Surrogate-model predictions

| Compound | Theory | Remark | W_sep [J m⁻²] |
|---|---|---|---|
| film of Cu3TaS4 (110) (P-43m) on Na2Se (110) (Fm-3m) | estimated r2SCAN+rVV10 | - | 0.71 |
| film of Ti2AlN (10-10) (P6_3/mmc) on Ta3B2 (110) (P4/mbm) | estimated r2SCAN+rVV10 | - | 2.69 |
| film of Ni3N (10-11) (P6_322) on NbN (10-10) (P-6m2) | estimated r2SCAN+rVV10 | - | 3.09 |
| film of SrS2 (112) (I4/mcm) on NdPdBi (110) (F-43m) | estimated r2SCAN+rVV10 | - | 1.33 |
| film of NbN (10-10) (P-6m2) on KMnF3 (100) (Pm-3m) | estimated r2SCAN+rVV10 | this method failed a lab check: work of separation | 1.46 |
| film of LiTa3O8 (110) (C2/c) on Cu2O (110) (Pn-3m) | estimated r2SCAN+rVV10 | - | 0.8 |
| film of OsP2 (010) (Pnnm) on C (110) (Fd-3m) | estimated r2SCAN+rVV10 | - | 3.21 |
| film of Zr3Te (100) (I-4) on Ba2ZnO3 (001) (C2/c) | estimated r2SCAN+rVV10 | this method failed a lab check: work of separation | 2.04 |
| film of BaGeF6 (10-10) (R-3m) on SrO (100) (Fm-3m) | estimated r2SCAN+rVV10 | - | 0.41 |
| film of InSb (111)B (F-43m) on Mg3Sb2 (10-11) (P-3m1) | estimated r2SCAN+rVV10 | - | 0.87 |
| film of HgIn (01-12) (R-3m) on CdSe (110) (F-43m) | estimated r2SCAN+rVV10 | this method failed a lab check: work of separation | 0.58 |
| I4/mcm Mo5Ge3(110) on I4/mmm Pt2Si(101) | estimated r2SCAN+rVV10 | - | 3.26 |
| film of AlTaO4 (010) (Pbcn) on OsSi (110) (P2_13) | estimated r2SCAN+rVV10 | - | 1.48 |
| film of W (110) (Im-3m) on Ta2N (10-10) (P-31m) | estimated r2SCAN+rVV10 | - | 4.49 |
| film of Cu2SnTe3 (121) (Imm2) on Hf5Te4 (100) (I4/m) | estimated r2SCAN+rVV10 | - | 1.07 |
| film of DyH2 (111) (Fm-3m) on OsAl2 (001) (I4/mmm) | estimated r2SCAN+rVV10 | this method failed a lab check: work of separation | 1.95 |